| Crystal | Space group | System | Theory | Remark | Result |
|---|---|---|---|---|---|
| Sr2FePt4Ge3 | P-4m2, tetragonal | - | ML-DFT-r2SCAN | - | estimated band gap 0.00 eV |
| Ba3P3N7 | P2/c, monoclinic | (2 2 -1) facet | ML-DFT-r2SCAN | - | ionization potential 3.40 eV |
| VPd3 on CdTe(001) | - | - | ML-DFT-r2SCAN | - | interface energy 0.51 J/m² |
| a-Zr37Ge18As45 (at.%) | - | - | ML-r2SCAN+rVV10 | a learned potential made the glass | density 6.10 g/cm³ |